Surrogate-model predictions

formula, symmetry, system, theory, remark, result
alpha-Al2O3, R-3c, interstitial Be next to interstitial Na, ML-predicted HSE06, -, E_bind (energy released on pairing) for Be_i[0] + Na_i[-] → (Be_i–Na_i)[-] 0.91 eV
diamond-cubic carbon, -, "diffusion of interstitial As, singly negative", ML-r2SCAN, -, migration barrier 5 eV
tetragonal zirconia, -, "diffusion of interstitial Al, triply positive", ML-estimated r2SCAN, -, migration barrier 2.11 eV
cubic Sc2O3, Ia-3, C on O's site next to Cu on Sc's site, surrogate HSE06, shallow levels aren't counted, (2-/3-) charge transition level above the VBM 4.28 eV
4H-silicon carbide, -, "diffusion of interstitial Hf, singly positive", ML-r2SCAN, -, migration barrier 2.14 eV
MgO, Fm-3m, vacancy of Mg next to a vacancy of Mg, surrogate HSE06, shallow levels aren't counted, (-/2-) charge transition level above the VBM 1.35 eV
2H-WSe2, P63/mmc, Cd on W's site next to Cu on W's site, surrogate HSE06, -, E_bind (energy released on pairing) for Cd_W[-] + Cu_W[0] → (Cd_W–Cu_W)[-] 0.89 eV
wurtzite ZnO, P63mc, Ag on Zn's site next to P on O's site, ML-predicted HSE06, -, E_bind (energy released on pairing) for Fermi level at the valence band maximum 3.02 eV
zinc-blende InP, F-43m, Zn on In's site next to interstitial Fe, ML-estimated HSE06, -, E_bind (energy released on pairing) for neutral defects 1.56 eV
sinoite (disilicon dinitride oxide), -, defect pair of La at the Si position and In at the Si position, surrogate HSE06, shallow levels aren't counted, (-/2-) charge transition level below the CBM 4.07 eV
diamond-cubic silicon, -, "diffusion of interstitial Ga, singly negative", estimated r2SCAN, -, migration barrier 0.88 eV
rutile tin dioxide, "P4_2/mnm, #136", defect pair of an interstitial Li atom and the Sn vacancy, ML-HSE06, -, E_bind (energy released on pairing) for V_Sn[0] + Li_i[+] → (V_Sn–Li_i)[+] 1.28 eV
CuAu-type In0.5Ga0.5As, -, "defect pair of an interstitial N atom and Mg at the Ga position, ordered alloy structure", ML-predicted HSE06, -, E_bind (energy released on pairing) for Mg_Ga[-] + N_i[+] → (Mg_Ga–N_i)[0] 0.75 eV
monoclinic IGZO, "P2/m, #10", "defect pair of Y at the In position and Al at the Zn position, ordered alloy structure", ML-HSE06, -, E_bind (energy released on pairing) for Al_Zn[+] + Y_In[0] → (Al_Zn–Y_In)[+] 0.05 eV
zinc-blende Si0.5Ge0.5, "F-43m, #216", "defect pair of S at the Ge position and Al at the Si position, ordered alloy structure", surrogate HSE06, shallow levels aren't counted, (0/-) charge transition level below the CBM 0.09 eV
wurtzite AlN, P63mc, Si on Al's site next to interstitial Mn, ML-predicted HSE06, shallow levels aren't counted, (3+/2+) charge transition level above the VBM 1.36 eV
α-quartz silica, -, "diffusion of interstitial B, net charge 0", ML-estimated HSE06, -, migration barrier 2.08 eV
wurtzite GaN, P63mc, Hf on Ga's site next to interstitial O, ML-HSE06, -, E_bind (energy released on pairing) for Hf_Ga[+] + O_i[0] → (Hf_Ga–O_i)[+] 0.6 eV
bixbyite indium oxide, "Ia-3, #206", defect pair of Sc at the In position and Fe at the In position, ML-HSE06, -, E_bind (energy released on pairing) for Fermi level in the middle of the gap 0.04 eV
diamond-cubic germanium, -, defect pair of an interstitial N atom and a substitutional Ti impurity, ML-HSE06, -, E_bind (energy released on pairing) for Ti_Ge[0] + N_i[+] → (Ti_Ge–N_i)[+] 0.69 eV
monoclinic HfO2, P21/c, Li on Hf's site next to Ta on Hf's site, ML-estimated HSE06, -, E_bind (energy released on pairing) for neutral defects 3.85 eV
zinc-blende ZnSe, "F-43m, #216", defect pair of Si at the Zn position and C at the Zn position, ML-HSE06, -, E_bind (energy released on pairing) for Fermi level at the conduction band minimum 1.08 eV
monoclinic ordered Hf0.5Zr0.5O2, "Pc, #7", "defect pair of La at the Zr position and Ba at the Zr position, ordered alloy structure", surrogate HSE06, -, E_bind (energy released on pairing) for Ba_Zr[2-] + La_Zr[-] → (Ba_Zr–La_Zr)[3-] -0.16 eV
β-silicon nitride, -, "diffusion of interstitial Pd, singly positive", estimated HSE06, -, migration barrier 0.29 eV
zinc-blende aluminum arsenide, "F-43m, #216", defect pair of S at the As position and N at the As position, ML-HSE06, -, E_bind (energy released on pairing) for Fermi level in the middle of the gap 0.02 eV
HfSiO4, I41/amd, C on Hf's site next to N on O's site, ML-estimated HSE06, -, E_bind (energy released on pairing) for C_Hf[4-] + N_O[-] → (C_Hf–N_O)[5-] -0.75 eV
cubic yttrium oxide, -, defect pair of Sn at the Y position and B at the Y position, ML-predicted HSE06, -, E_bind (energy released on pairing) for Fermi level at the conduction band minimum 0.21 eV
rhombohedral lanthanum aluminate, -, "diffusion of interstitial Au, singly negative", ML-r2SCAN, -, migration barrier 1.11 eV
SnO, P4/nmm, "Si migration by the interstitial mechanism, tetragonal, charge -2", estimated r2SCAN, -, migration barrier 0.96 eV
monoclinic gallium oxide, -, defect pair of an interstitial Ni atom and the O vacancy, estimated HSE06, shallow levels aren't counted, (+/0) charge transition level above the VBM 3.33 eV
rutile germanium dioxide, -, defect pair of an interstitial F atom and Ga at the O position, ML-HSE06, -, E_bind (energy released on pairing) for Fermi level in the middle of the gap 2.19 eV
CaF2, Fm-3m, P on Ca's site next to Ta on Ca's site, ML-HSE06, -, E_bind (energy released on pairing) for neutral defects 3.61 eV